Estimates for ideal, clean interfaces

estimated r2SCAN+rVV10 predicts that calcium stannate (010) (Pnma) with a dititanium oxide (01-11) (P-3m1) overlayer (remark: this method failed a lab check: work of separation) has a work of separation of 3.77 J/m2.